Neural-network predictions for materials that may not exist:

LiMnO2 (P21/c) by ML-r2SCAN+U (remark: without LO-TO splitting) -> ω_max(Γ) 649 cm⁻¹
Y8Zn16Ga8Ru (P4/mmm) by ML-r²SCAN -> compression modulus 85 GPa
SrZn3Ge (P4/nmm), interstitial zinc (Zn_i) diffusion, path: the easiest by ML-r2SCAN on a learned potential's paths -> migration barrier 0.16 eV
Ti0.7La0.3O1.85/molybdenum ditelluride monolayer interface by ML-r2SCAN with hybrid band edges (remark: a learned potential made the glass; this method failed a lab check) -> conduction band lineup (Ti0.7La0.3O1.85 measured from MoTe2) 0.99 eV
AgMg2GaTe4 (I-42m) by ML-r2SCAN+rVV10 -> compression modulus 42.7 GPa
SnIrTe4 (C2/m) by ML-r2SCAN+rVV10 -> modulus of rigidity 21.7 GPa
amorphous H31N50B9Al10 (2.492 g/cm3) by ML-r2SCAN+rVV10 (remark: a learned potential made the glass) -> tensile modulus 223 GPa
Cs4Mn3CrF18 (P4_2/nmc) by ML-r2SCAN+U -> valence-band hole effective mass 7.2 mₑ